Values estimated by a neural network for possibly hypothetical materials:

[ML-r2SCAN] trigonal SrGeTa2O8 in P-3: formation energy = -2.83 eV per atom
[ML-r2SCAN] orthorhombic Au3Mg2 in Fdd2: formation energy = -0.48 eV per atom